1. interface between Ni4B3 and β-Ga2O3(001): ML-r2SCAN with HSE06 band edges (remark: this method failed a lab check) electron barrier 0.56 eV
2. B12Cs2I12 [No. 148]: ML-r2SCAN+rVV10 hole mass 5.2 m_e
3. largely disordered MgRu on top of ZrO2, with 7 O/nm² at the interface: ML-DFT (r2SCAN) (remark: a learned potential made the glass; this method failed a lab check) effective work function 3.80 eV
4. cubic NaCl(100) on rhombohedral BaSnF6(11-20): ML-r2SCAN+rVV10 with HSE06 band edges valence offset (film less substrate) 3.30 eV
5. As2MnRhSr [No. 119]: ML-DFT (r2SCAN) bulk modulus 65 GPa
6. C10H14Al2I2N4Se2 [No. 14], V_H defect: ML-r2SCAN+rVV10 with HSE06 band edges (remark: further charges may be stable) transition level above valence band (0/-1) 2.44 eV
7. AlNb3O6 [No. 1]: ML-DFT (r2SCAN) energy of formation -2.70 eV/atom
8. BSb4C [P1], (010) surface: ML-RPBE adsorption energy of OH by RPBE 0.05 eV